Rough figures, taken from calculations and perturbed at random.

Based on approximate r2SCAN (Ansatz, on a learned potential's structure, mesh ang: 24), the segregation energy per defect for a Σ3(112) grain boundary in W with H in hole 1 and P for its roomy atom, in a 3-fold cell is estimated at -0.1 eV.
Note that the approximate r2SCAN segregation energy per defect for Mo Σ3(111) GB + V_Mo (tight site, 2× cell) is about -1.93 eV.
With the approximate LDA (VASP, on a learned potential's structure, mesh ang: 32) functional, the segregation energy per defect for Ir Σ3(111) GB + O (interstitial, site 2) works out to -1.39 eV.
For a Σ5(210) GB (form II) in Cu with C_i in void 2 and O_Cu at the large-volume site, the segregation energy per defect expected from approximate r2SCAN (VASP, on a learned potential's structure, cutoff ev: 450, mesh ang: 32) is about -0.8 eV.
Using approximate r2SCAN (Ansatz, relaxing), we find that the segregation energy per defect for Cu Σ11(332) GB (structure II) + O_i (site 1) is -1.52 eV.
The approximate r2SCAN prediction for the segregation energy per defect of a Σ27(115) CSL boundary in cobalt with B substituted for the tightly packed Co atom is -1.9 eV.
Density functional theory with approximate LDA (Quantum ESPRESSO, on a learned potential's structure) puts the segregation energy per defect for a Σ11(113) grain boundary in Ir with S for its roomy atom, in a 3-fold cell at about -0.10 eV.
Density functional theory with approximate r2SCAN (Ansatz, on a learned potential's structure, mesh ang: 32) puts the segregation energy per defect for Mo Σ3(111) GB + S (interstitial, site 2) at -2.41 eV.
According to approximate r2SCAN, the segregation energy per defect for a (10-14) grain boundary in Ru with S in hole 1 equals about -2.68 eV.
The entry for Mo Σ3(112) GB + O (interstitial, site 2) records the approximate HSE06 (VASP, on a learned potential's structure, coarse mesh) segregation energy per defect as -2.2 eV.
For Cu Σ3(112) GB + C (interstitial, site 1), the approximate LDA (Quantum ESPRESSO, on a learned potential's structure, mesh ang: 48) segregation energy per defect is about 0.0 eV.
In approximate r2SCAN (Ansatz, on a learned potential's structure, coarse mesh), the segregation energy per defect associated with the 7-fold supercell of a Σ3(111) copper boundary whose tight-site atom is replaced by O is about 0.4 eV.
For reference, the approximate r2SCAN segregation energy per defect for a Σ5(310) grain boundary in Ir with S for its roomy atom is about -1.97 eV.
Note that the approximate r2SCAN (Ansatz, relaxing) segregation energy per defect for a (10-11) grain boundary in Ru with S substituted at the large-volume site is -1.0 eV.
The segregation energy per defect for the Cu Σ5(100) twist GB, configuration 2, with a tight-site vacancy, according to approximate LDA (VASP, on a learned potential's structure), is about -0.2 eV.
[approximate r2SCAN (VASP, cutoff ev: 450, mesh ang: 32)] The segregation energy per defect for a Σ27(115) cobalt grain boundary with oxygen occupying interstice 1 is -1.09 eV.
For the 2-fold supercell of a Σ3(111) tungsten boundary whose tight-site atom is replaced by S, the segregation energy per defect at the approximate r2SCAN (Ansatz, on a learned potential's structure, mesh ang: 24) level of theory is about -2.55 eV.
